monoclinic Ca4BiO(BO3)3 (Cm)
functional: ML-hybrid DFT (HSE06)
reflectivity below the band gap: 0.08

cubic HfRuIrTm (F-43m)
functional: ML-DFT (r2SCAN)
ε_2 at 0.5 eV excluding the intraband (Drude) term: 82